formula & space group & functional & density of states effective mass for electrons [m0] \\
\hline
SrCu₂H₂₀C₁₃S₄O₄ & R3c, #161 & ML-r²SCAN & 5.6 \\
FrCdFe2Cl8 & P-1 & ML-r²SCAN+U+rVV10 & 12.9 \\
KRbZnH₂F₂ & I4/mmm, #139 & ML-r²SCAN+rVV10 & 0.78 \\
Ba₈In₉Ag₃P₁₀S₈ & P-1, #2 & ML-r²SCAN+rVV10 & 0.34 \\
Li3Y3TiS8 & R-3m & ML-r²SCAN & 2.40 \\
RbCdNbSe4 & P21/m & ML-r²SCAN+rVV10 & 2.9 \\
SrCa₂As₂ & P-3m1, #164 & ML-r²SCAN+rVV10 & 1.72 \\
Rb3CsCe2S6 & C2/m & ML-r²SCAN+rVV10 & 32 \\
NaCaPO4 & Pna21 & ML-r²SCAN & 0.52 \\
C8H10N4NiO6 & P21/c & ML-r²SCAN+rVV10 & 9.9 \\
SmErMoAs₂WO₁₂ & P-1, #2 & ML-r²SCAN+U & 7.6 \\
Cs₂LiScBi₂ & Ibam, #72 & ML-r²SCAN & 2.37 \\
Cs3Mo2O7Br & P63/mmc & ML-r²SCAN & 13.8 \\
Ca₃Ag₂Br₈ & C2/m, #12 & ML-r²SCAN+rVV10 & 0.38 \\
NaNbCr₃AgS₈ & P-1, #2 & ML-r²SCAN & 2.7 \\
Rb2NaVS4 & R3m & ML-r²SCAN+rVV10 & 3.4 \\
Li₂Sc₂SnO₆ & C2/m, #12 & ML-r²SCAN & 0.96 \\
CsTlGa₂As₂O₇ & Cc, #9 & ML-r²SCAN & 2.13 \\
Mg₃SnCl₈ & I4/mmm, #139 & ML-r²SCAN+rVV10 & 2.64 \\
ordered InGa₀.₅Al₀.₅Se₃ & C2/c, #15 & ML-r²SCAN+rVV10 & 0.251 \\
GeC₄O₄ & Ibam, #72 & ML-r²SCAN+rVV10 & 5.4 \\
B₁₂H₁₅N₃S & P-1, #2 & ML-r²SCAN+rVV10 & 5.8 \\
LaBe3Sb3 & R-3 & ML-r²SCAN & 1.44 \\
NaH₆TaO₆ & R-3m, #166 & ML-r²SCAN & 2.8 \\